actinium indium sulfide AcInS3 in R3m, temperature: 300 | ML-r2SCAN+rVV10 | mean lattice thermal conductivity with one isotope of each element at 300 K by the Boltzmann equation in r2SCAN 2.3 W/(m K)
Au3Ba3Cr3La7Y8 in C2/m | ML-r2SCAN meta-GGA | bulk modulus 29 GPa
monolayer WSe2 on a TiC(100) electrode | ML-r2SCAN+rVV10 with HSE06 band edges (remark: this method failed a lab check) | electron barrier 1.0 eV
SmCo2P2 in I4/mmm | ML-r2SCAN meta-GGA | bulk modulus 143 GPa